formula; symmetry; functional; electron effective mass [electron masses]
Ag3LiNp2N6; P-1, no. 2; ML-r²SCAN; 4.7